tetragonal AlTiC2 (space group P4/mmm); ML-r²SCAN; phonon-limited resistivity at 300 K: 13 μΩ cm
cubic RaGa2 (space group Fd-3m); ML-r²SCAN; phonon-limited resistivity at 300 K: 53 μΩ cm
trigonal Ni2AsSe3 (space group P-3m1); ML-r²SCAN; phonon-limited resistivity at 300 K: 40 μΩ cm
tetragonal Pd8Al (space group I4/mmm); ML-GGA-PBEsol; phonon-limited resistivity at 300 K: 10 μΩ cm
cubic HfMnPt6 (space group Fm-3m); ML-PBEsol+SOC; phonon-limited resistivity at 300 K: 18 μΩ cm
cubic W4Re3Ir (space group Im-3m); ML-GGA-PBEsol; phonon-limited resistivity at 300 K: 25 μΩ cm
orthorhombic Lu3Pt2Al9 (space group Imm2); ML-r²SCAN; phonon-limited resistivity at 300 K: 27 μΩ cm
tetragonal HfNiGeSn (space group P4/nmm); ML-r²SCAN; phonon-limited resistivity at 300 K: 27 μΩ cm
orthorhombic LiBe4GaC8 (space group Cmcm); ML-GGA-PBEsol; phonon-limited resistivity at 300 K: 13 μΩ cm
hexagonal LaNb3Ga2 (space group P6/mmm); ML-r²SCAN; phonon-limited resistivity at 300 K: 46 μΩ cm
Hf3Zr2TiSe12 (space group R3m); ML-r²SCAN; phonon-limited resistivity at 300 K: 96 μΩ cm
SrMnGe (space group P4/nmm); ML-GGA-PBEsol; phonon-limited resistivity at 300 K: 104 μΩ cm
HfY2O (space group Pnna); ML-r²SCAN; phonon-limited resistivity at 300 K: 113 μΩ cm
cubic Fe7RhSi16 (space group Fm-3m); ML-r²SCAN; phonon-limited resistivity at 300 K: 29 μΩ cm
tetragonal CoNiZn2 (space group I4/mmm); ML-r²SCAN; phonon-limited resistivity at 300 K: 7 μΩ cm
hexagonal MgTi3N2 (space group P63/mmc); ML-GGA-PBEsol; phonon-limited resistivity at 300 K: 49 μΩ cm